{"compound": "AlP/Al0.5Ga0.5As0.5625P0.4375 heterojunction, (001) orientation, at the in-plane lattice constant of Al0.375Ga0.625P", "method": "ML-HSE06 + SOC", "remark": "this method failed a lab check", "Ec(Al0.5Ga0.5As0.5625P0.4375) - Ec(AlP) [eV]": 0.34}
{"compound": "Si0.65625Ge0.34375/Zn0.125Cd0.875S heterojunction, (001) orientation, at the in-plane lattice constant of Si", "method": "ML-HSE06 + SOC", "remark": "this method failed a lab check", "Ec(Zn0.125Cd0.875S) - Ec(Si0.65625Ge0.34375) [eV]": -0.36}
{"compound": "In0.25Al0.75As/In0.5Al0.5As0.5625Sb0.4375 heterojunction, (001) orientation, at the in-plane lattice constant of InP", "method": "ML-HSE06 + SOC", "remark": "this method failed a lab check", "Ec(In0.5Al0.5As0.5625Sb0.4375) - Ec(In0.25Al0.75As) [eV]": -0.06}
{"compound": "Ge/In0.75Al0.25As0.0625P0.9375 heterojunction, (001) orientation, at the in-plane lattice constant of InP", "method": "ML-HSE06 + SOC", "remark": "this method failed a lab check", "Ec(In0.75Al0.25As0.0625P0.9375) - Ec(Ge) [eV]": 0.46}
{"compound": "In0.125Ga0.875Sb/In0.6875Al0.3125As0.75Sb0.25 heterojunction, (110) orientation, at the in-plane lattice constant of InP", "method": "ML-HSE06 + SOC", "remark": "this method failed a lab check", "Ec(In0.6875Al0.3125As0.75Sb0.25) - Ec(In0.125Ga0.875Sb) [eV]": -0.24}
{"compound": "In0.1875Ga0.8125N/Al0.875Ga0.125N heterojunction, (0001) orientation, at the in-plane lattice constant of GaN", "method": "ML-HSE06 + SOC", "remark": "this method failed a lab check", "Ec(Al0.875Ga0.125N) - Ec(In0.1875Ga0.8125N) [eV]": 1.63}
{"compound": "GaN/In0.25Al0.375Ga0.375N heterojunction, (0001) orientation, at the in-plane lattice constant of AlN", "method": "ML-HSE06 + SOC", "remark": "this method failed a lab check", "Ec(In0.25Al0.375Ga0.375N) - Ec(GaN) [eV]": -0.35}
{"compound": "AlAs0.375P0.625/Al0.5625Ga0.4375As heterojunction, (110) orientation, at the in-plane lattice constant of GaP", "method": "ML-HSE06 + SOC", "remark": "this method failed a lab check", "Ec(Al0.5625Ga0.4375As) - Ec(AlAs0.375P0.625) [eV]": 0.19}
{"compound": "GaAs/Al0.3125Ga0.6875As0.625P0.375 heterojunction, (110) orientation, at the in-plane lattice constant of Ge", "method": "ML-HSE06 + SOC", "remark": "this method failed a lab check", "Ec(Al0.3125Ga0.6875As0.625P0.375) - Ec(GaAs) [eV]": 0.31}
{"compound": "GaAs0.5Sb0.5/In0.125Al0.875As0.9375Sb0.0625 heterojunction, (001) orientation, at the in-plane lattice constant of AlAs0.375Sb0.625", "method": "ML-HSE06 + SOC", "remark": "this method failed a lab check", "Ec(In0.125Al0.875As0.9375Sb0.0625) - Ec(GaAs0.5Sb0.5) [eV]": 0.33}
{"compound": "Zn0.4375Mg0.5625Se/In0.875Ga0.125P heterojunction, (001) orientation, at the in-plane lattice constant of InP", "method": "ML-HSE06 + SOC", "remark": "this method failed a lab check", "Ec(In0.875Ga0.125P) - Ec(Zn0.4375Mg0.5625Se) [eV]": -0.56}
{"compound": "GaAs/GaAs0.8125Sb0.1875 heterojunction, (110) orientation, at the in-plane lattice constant of Al0.8125Ga0.1875P", "method": "ML-HSE06 + SOC", "remark": "this method failed a lab check", "Ec(GaAs0.8125Sb0.1875) - Ec(GaAs) [eV]": -0.16}
{"compound": "In0.125Ga0.875P/GaAs0.1875P0.8125 heterojunction, (001) orientation, at the in-plane lattice constant of Al0.8125Ga0.1875P", "method": "ML-HSE06 + SOC", "remark": "this method failed a lab check", "Ec(GaAs0.1875P0.8125) - Ec(In0.125Ga0.875P) [eV]": 0.02}
{"compound": "In0.25Ga0.75N/Al0.125Ga0.875N on GaN(10−10)", "method": "ML-HSE06 + SOC", "remark": "this method failed a lab check", "Ec(Al0.125Ga0.875N) - Ec(In0.25Ga0.75N) [eV]": 0.72}
{"compound": "InP/Ge heterojunction, (001) orientation, at the in-plane lattice constant of Si", "method": "ML-HSE06 + SOC", "remark": "this method failed a lab check", "Ec(Ge) - Ec(InP) [eV]": 0.21}
{"compound": "In0.5625Ga0.4375As0.3125P0.6875/Cd0.4375Mg0.5625S heterojunction, (001) orientation, at the in-plane lattice constant of InP", "method": "ML-HSE06 + SOC", "remark": "this method failed a lab check", "Ec(Cd0.4375Mg0.5625S) - Ec(In0.5625Ga0.4375As0.3125P0.6875) [eV]": 0.35}
{"compound": "In0.5Al0.0625Ga0.4375As/In0.625Ga0.375As0.875P0.125 heterojunction, (110) orientation, at the in-plane lattice constant of InP", "method": "ML-HSE06 + SOC", "remark": "this method failed a lab check", "Ec(In0.625Ga0.375As0.875P0.125) - Ec(In0.5Al0.0625Ga0.4375As) [eV]": -0.06}
{"compound": "Si0.71875Ge0.28125/Si0.625Ge0.375 heterojunction, (001) orientation, at the in-plane lattice constant of Si", "method": "ML-HSE06 + SOC", "remark": "this method failed a lab check", "Ec(Si0.625Ge0.375) - Ec(Si0.71875Ge0.28125) [eV]": 0.04}
{"compound": "GaP0.25Sb0.75/In0.3125Al0.6875As0.125Sb0.875 heterojunction, (001) orientation, at the in-plane lattice constant of AlAs", "method": "ML-HSE06 + SOC", "remark": "this method failed a lab check", "Ec(In0.3125Al0.6875As0.125Sb0.875) - Ec(GaP0.25Sb0.75) [eV]": -0.21}
{"compound": "Si0.6875Ge0.3125/Al0.4375Ga0.5625As heterojunction, (001) orientation, at the in-plane lattice constant of Si", "method": "ML-HSE06 + SOC", "remark": "this method failed a lab check", "Ec(Al0.4375Ga0.5625As) - Ec(Si0.6875Ge0.3125) [eV]": 0.32}
{"compound": "Si0.0625Ge0.9375/Si0.9375Ge0.0625 on Si0.25Ge0.75(110)", "method": "ML-HSE06 + SOC", "remark": "this method failed a lab check", "Ec(Si0.9375Ge0.0625) - Ec(Si0.0625Ge0.9375) [eV]": -0.43}
{"compound": "AlAs/In0.3125Ga0.6875As heterojunction, (110) orientation, at the in-plane lattice constant of Ge", "method": "ML-HSE06 + SOC", "remark": "this method failed a lab check", "Ec(In0.3125Ga0.6875As) - Ec(AlAs) [eV]": -0.33}
{"compound": "Al0.8125Ga0.1875P/Al0.375Ga0.625As0.625P0.375 heterojunction, (001) orientation, at the in-plane lattice constant of GaP", "method": "ML-HSE06 + SOC", "remark": "this method failed a lab check", "Ec(Al0.375Ga0.625As0.625P0.375) - Ec(Al0.8125Ga0.1875P) [eV]": 0.28}
{"compound": "In0.1875Al0.625Ga0.1875As0.5P0.5/AlAs0.25P0.75 heterojunction, (001) orientation, at the in-plane lattice constant of GaAs", "method": "ML-HSE06 + SOC", "remark": "this method failed a lab check", "Ec(AlAs0.25P0.75) - Ec(In0.1875Al0.625Ga0.1875As0.5P0.5) [eV]": -0.37}
{"compound": "GaAs0.25P0.75/GaSb heterojunction, (110) orientation, at the in-plane lattice constant of GaAs", "method": "ML-HSE06 + SOC", "remark": "this method failed a lab check", "Ec(GaSb) - Ec(GaAs0.25P0.75) [eV]": -0.17}
{"compound": "Si0.625Ge0.375/Si0.59375Ge0.40625 on ZnSe(110)", "method": "ML-HSE06 + SOC", "remark": "this method failed a lab check", "Ec(Si0.59375Ge0.40625) - Ec(Si0.625Ge0.375) [eV]": 0.03}
{"compound": "Ge/In0.375Al0.625As0.75P0.25 heterojunction, (001) orientation, at the in-plane lattice constant of InP0.9375Sb0.0625", "method": "ML-HSE06 + SOC", "remark": "this method failed a lab check", "Ec(In0.375Al0.625As0.75P0.25) - Ec(Ge) [eV]": 0.62}
{"compound": "AlAs/In0.5625Al0.4375As0.625P0.375 heterojunction, (110) orientation, at the in-plane lattice constant of GaAs0.4375Sb0.5625", "method": "ML-HSE06 + SOC", "remark": "this method failed a lab check", "Ec(In0.5625Al0.4375As0.625P0.375) - Ec(AlAs) [eV]": -0.21}
{"compound": "Al0.5Ga0.5As0.5625Sb0.4375/Hg0.125Cd0.375Mg0.5S heterojunction, (001) orientation, at the in-plane lattice constant of InP", "method": "ML-HSE06 + SOC", "remark": "this method failed a lab check", "Ec(Hg0.125Cd0.375Mg0.5S) - Ec(Al0.5Ga0.5As0.5625Sb0.4375) [eV]": -0.65}
{"compound": "In0.4375Ga0.5625As/ZnS0.25Te0.75 heterojunction, (001) orientation, at the in-plane lattice constant of GaAs", "method": "ML-HSE06 + SOC", "remark": "this method failed a lab check", "Ec(ZnS0.25Te0.75) - Ec(In0.4375Ga0.5625As) [eV]": 0.86}
{"compound": "AlAs0.4375P0.5625/Al0.8125Ga0.1875P on In0.125Ga0.875P(001)", "method": "ML-HSE06 + SOC", "remark": "this method failed a lab check", "Ec(Al0.8125Ga0.1875P) - Ec(AlAs0.4375P0.5625) [eV]": 0.03}
{"compound": "Al0.75Ga0.25As/In0.1875Al0.8125As0.4375P0.5625 on AlAs0.8125P0.1875(001)", "method": "ML-HSE06 + SOC", "remark": "this method failed a lab check", "Ec(In0.1875Al0.8125As0.4375P0.5625) - Ec(Al0.75Ga0.25As) [eV]": -0.19}